Estimates for ideal, clean interfaces

According to surrogate r²SCAN+rVV10, the monoclinic CuAl(11-2)/cubic CsH(110) interface (remark: this method failed a lab check: work of separation) has an ideal work of separation (W_sep) of 1.08 J/m^2.
According to surrogate r²SCAN+rVV10, the rhombohedral Bi(0001)/rhombohedral RbDyS2(10-11) interface (remark: this method failed a lab check: work of separation) has an ideal work of separation (W_sep) of 0.33 J/m^2.
At the surrogate r²SCAN+rVV10 level, the hexagonal Ho(10-10)/orthorhombic ScSi(010) interface shows an ideal work of separation (W_sep) of 2.14 J/m^2.
According to surrogate r²SCAN+rVV10, the bcc Cr(110)/orthorhombic TiSi(110) interface has an ideal work of separation (W_sep) of 3.29 J/m^2.
At the surrogate r²SCAN+rVV10 level, P63/mmc Ru(10-10) on Pnma ThSe2(101) (remark: this method failed a lab check: work of separation) shows an ideal work of separation (W_sep) of 2.44 J/m^2.
At the surrogate r²SCAN+rVV10 level, the hexagonal Ta5N6(0001)/rhombohedral NdAlO3(0001) interface (remark: this method failed a lab check: work of separation) shows an ideal work of separation (W_sep) of 2.49 J/m^2.
According to surrogate r²SCAN+rVV10, the α-Ti3SiC2(0001)/rhombohedral NaRhO2(0001) interface (remark: this method failed a lab check: work of separation) has an ideal work of separation (W_sep) of 1.19 J/m^2.
According to surrogate r²SCAN+rVV10, the monoclinic Co2Al9(101)/cubic PbSe(110) interface (remark: this method failed a lab check: work of separation) has an ideal work of separation (W_sep) of 1.33 J/m^2.
At the surrogate r²SCAN+rVV10 level, P42/mnm SnO2(101) on C2/c BiVO4(110) shows an ideal work of separation (W_sep) of 1.16 J/m^2.
According to surrogate r²SCAN+rVV10, the hexagonal Sc5Si3(0001)/tetragonal CdAs2(100) interface (remark: this method failed a lab check: work of separation) has an ideal work of separation (W_sep) of 2.31 J/m^2.
According to surrogate r²SCAN+rVV10, the tetragonal MoSi2(110)/hexagonal Ru(0001) interface has an ideal work of separation (W_sep) of 5.29 J/m^2.
At the surrogate r²SCAN+rVV10 level, the rhombohedral LaCuO2(01-12)/tetragonal RbN3(100) interface shows an ideal work of separation (W_sep) of 0.75 J/m^2.